crystal & symmetry & case & method & result \\
\hline
TiVFeRu & P4mm & (110) surface & ML-r2SCAN & E$_{vac}$ − E$_F$ 4.5 eV \\
AsTeZr$_2$ & P6$_3$/mmc & - & ML-r2SCAN & predicted electronic band gap 0.0 eV \\